Surrogate-model predictions

formula, theory, work of separation (WoS) [J/m2]
Fd-3m Ge(110) on I-42d CuAlSe2(101), ML-estimated r²SCAN+rVV10, 1.04